# Neural-network predictions for materials that may not exist (not first-principles results)

compound	space group	theory	coefficient α of the SOC-induced valence-band spin splitting [eV Å]
C4H3IO4	#2	ML-r²SCAN + spin-orbit coupling	0.0000